Provenance: each value below was estimated by a machine-learned model emulating the named method, and none was calculated or measured. Some random noise has been added.

The binding energy (positive if they attract) (between neutral defects) that ML-HSE06 assigns to the Si$_{\mathrm{O}}$–Ni$_{\mathrm{i}}$ pair in corundum (Al$_{2}$O$_{3}$) is 4.97 eV.
At the ML-HSE06 level, the E_bind for neutral pair from neutral constituents (positive = bound) for the Hf(i)–P(O) complex in cubic Y2O3 (Ia-3, cubic) is 4.8 eV.
Using ML-HSE06, we find that the pairing energy (energy cost of separating the pair) for neutral pair from neutral constituents for the complex formed by a tantalum interstitial defect and substitutional vanadium on the germanium site in zinc blende Si0.5Ge0.5 (ordered arrangement of the alloy atoms) is 1.60 eV.
For reference, the ML-HSE06 complex binding energy (neutral pair from neutral constituents, energy cost of separating the pair) for the Cu$_\text{Ge}$-Co$_\text{i}$ associate in tetragonal germanium oxide is 4.4 eV.
For the Nb(110)-on-TiO2-terminated BaTiO$_{3}$(001) interface carrying 8.4e14 atoms/cm² of Zr (remark: this method failed a lab check: a work of adhesion's change between two substrates), the interfacial work of separation (both surfaces relaxed, impurity retained by the one that binds it more strongly) expected from ML-r2SCAN+rVV10 is about 3.06 J m⁻².
Q: What is the ML-HSE06 binding energy (drop in energy from two distant neutral defects to one neutral pair) for the Zn adatom next to Cu on the Te sublattice in 1L MoTe$_{2}$? A: about 1.67 eV.
Estimated energy of segregation (dopant at the optimal interface site minus dopant in the semiconductor) for the Nb interstitial at the interface between ZrC and Si(110) (remark: an idealized interface) (ML-r2SCAN): about -2.3 eV.
Next is TiN(001) in contact with ε-TaN-type TaN(10-11) across an interface containing B at a coverage of 1/4 ML (remark: this method has passed no lab check, and failed one on pairs that react), where ML-r2SCAN+rVV10 puts the relaxed interfacial work of separation at 2.6 J m⁻².
For the dopant-decorated vacancy Se4V in diamond cubic Si with interstitial Zn attached (remark: all defects neutral), the incremental interstitial binding energy expected from ML-HSE06 is 0.87 eV.
